| Crystal | Symmetry | Method | Result |
|---|---|---|---|
| Cu2NbRh | I4/mmm | ML-r2SCAN | imaginary part of the interband dielectric function at 5 eV 9.5 |
| CrIr2Ti3 | Cmmm | ML-r2SCAN | R at λ = 633 nm 62.7 % |